Estimated by a model fitted to DFT

Compound & Theory & Remark & Result \\
\hline
Ag (001) deposited on VN (001) & estimated r²SCAN+rVV10 & this method has passed no lab check, and failed one on pairs that react & ideal work of separation (W_sep) 1.4 J m-2 \\
rhombohedral Ga2O3 (01-12) covered by orthorhombic Sr2Sn (100) & estimated r²SCAN+rVV10 & - & separation work 1.31 J m-2 \\
cubic NbO (100) covered by hexagonal Zr (0001) & estimated r²SCAN+rVV10 & - & separation work 4.14 J m-2 \\
I41/amd YSi2(101) on I4/mmm Sr3Ti2O7(001) & estimated r²SCAN+rVV10 & this method failed a lab check: work of separation & separation work 1.33 J m-2 \\
rhombohedral NaTmS2 (0001) covered by CsCl-type ThTe (110) & estimated r²SCAN+rVV10 & this method failed a lab check: work of separation & separation work 1 J m-2 \\
cubic CoSi2 (111) covered by hexagonal TiSe (10-10) & estimated r²SCAN+rVV10 & - & separation work 1.39 J m-2 \\
Fm-3m Au(100) on Pm-3m BaNbO3(110) & estimated r²SCAN+rVV10 & - & separation work 1.42 J m-2 \\
orthorhombic KCuO2 (110) covered by rhombohedral Sb2Te3 (0001) & estimated r²SCAN+rVV10 & - & separation work 0.22 J m-2 \\
cubic La2Hf2O7 (110) covered by cubic GaSb (110) & estimated r²SCAN+rVV10 & - & separation work 0.5 J m-2 \\
Im-3m V(110) on Fm-3m Co(100) & estimated r²SCAN+rVV10 & - & separation work 5.98 J m-2 \\
La (001) deposited on B-terminated VB2 (0001) & estimated r²SCAN+rVV10 & this method has passed no lab check, and failed one on pairs that react & ideal work of separation (W_sep) 4.02 J m-2 \\
I4/mmm Rb2HgO2(001) on R-3m NaHoS2(0001) & estimated r²SCAN+rVV10 & - & separation work 0.68 J m-2 \\
cubic Sc3InN (100) covered by fcc Cu (100) & estimated r²SCAN+rVV10 & - & separation work 2.66 J m-2 \\
orthorhombic BaCO3 (001) covered by orthorhombic NiSi (011) & estimated r²SCAN+rVV10 & this method failed a lab check: work of separation & separation work 0.9 J m-2 \\
tetragonal RuIn3 (101) covered by fcc Pb (110) & estimated r²SCAN+rVV10 & this method failed a lab check: work of separation & separation work 1.48 J m-2 \\
β-Ta2N (10-10) covered by rhombohedral NiS (02-21) & estimated r²SCAN+rVV10 & - & separation work 3.25 J m-2 \\
hexagonal Ti (10-10) covered by fcc Rh (100) & estimated r²SCAN+rVV10 & - & separation work 6.27 J m-2 \\
orthorhombic YSi (001) covered by bcc Nb (110) & estimated r²SCAN+rVV10 & - & separation work 2.83 J m-2 \\
tetragonal Sr2Nb5O9 (001) covered by rock-salt TbAs (100) & estimated r²SCAN+rVV10 & - & separation work 1.79 J m-2 \\
Pm-3m MgAg(111) on Pnma BaCl2(001) & estimated r²SCAN+rVV10 & this method failed a lab check: work of separation & separation work 0.7 J m-2 \\
cubic Fe (110) covered by trigonal Sc2C (01-11) & estimated r²SCAN+rVV10 & - & separation work 3.44 J m-2 \\
Ni (001) deposited on GaN (11−20) & estimated r²SCAN+rVV10 & this method failed its lab check & ideal work of separation (W_sep) 2.69 J m-2 \\
cubic LaTe (100) covered by trigonal TiTe2 (0001) & estimated r²SCAN+rVV10 & - & separation work 1.11 J m-2 \\
fcc Rh (111) covered by tetragonal NbAs (001) & estimated r²SCAN+rVV10 & - & separation work 5.64 J m-2 \\